Task: estimate the ML-r²SCAN+rVV10 result for C3H5Cl2NaO4S (P21/c, no. 14).
Answer: elastic stiffness C13 10 GPa

Task: estimate the ML-r2SCAN meta-GGA result for Cr2Os2C (chromium osmium carbide) (P-3m1, no. 164).
Answer: crystal density 14 g/cm3

Task: estimate the ML-r²SCAN+rVV10 result for orthorhombic Cu2ZnSiS4(010) on tetragonal AlGaAs2(112) [zincblende (110)].
Answer: shortest film–substrate distance 2.3 Å

Q: What does ML-r2SCAN meta-GGA give for IrSiS (Pca21, no. 29)?
A: The estimated volumetric deformation potential of the energy gap is -1.3 eV.

Task: estimate the ML-r2SCAN meta-GGA result for intermetallic LaMg2Ag (P4/mmm, no. 123).
Answer: opaque-surface solar absorptance α_sol 33 %

Task: estimate the ML-r2SCAN meta-GGA result for 6H-perovskite Ir2TiBa3O9.
Answer: crystal binding energy relative to isolated atoms 5.8 eV per atom

Q: What does ML-r2SCAN meta-GGA give for Ba3SrZr3NiPt (Fm-3m)?
A: The Fermi-level density of states is 1.0 per eV per atom.

Task: estimate the ML-r2SCAN meta-GGA result for Ti4MnSi (titanium manganese silicide) (P4/mcc, no. 124).
Answer: elastic stiffness C13 72 GPa